Estimates, from a fitted model

For each compound: ML-estimated bulk modulus [gigapascals]; ML-estimated Debye temperature Θ_D [kelvin]
Ni0.4Sn0.6Co1.8, 165 337
Ca3.4Zn0.6PdO6, 133 467
monoclinic TaHO2 (No. 14), 130 420
KP3, 14.5 234
MnAlSb, 61 296
CaPbMnBaO6, 129 393
BaMgTe2, 32.9 186
RbSb3, 14.0 137
Ho2V2SeO10, 112 389
Br3HPd, 12.0 130
Rb2SBr6, 15.7 140
NaAl0.76La0.24Ge2O6, 100 508
CeSb12Rh4 (Im-3), 94 259
Al2.01PdO4.43F1.74H0.26, 121 600
B4Sb, 139 711
orthorhombic FeN2 (iron pernitride) (No. 59), 207 718
Rb3GaS3, 21.3 184
C2N2O2Se, 9.8 197
Sc0.7Zr0.3F3.4, 73 465
C4N5, 16.4 306
CsCONb, 64 240
B0.97O0.03, 198 1305
RuSb3, 103 269
MoRu9Sn, 271 397
Ti2AlC0.82N0.18, 147 703
Co(ClO3)2, 23.1 274
CoSiNiRhF12, 31.5 349
NaSmH6TeO6, 39.8 315
Zr2InN, 157 403
Co3P (tricobalt phosphide), 196 426
LuSbPtO6, 168 387
hexagonal MoNiC2 (No. 187), 271 606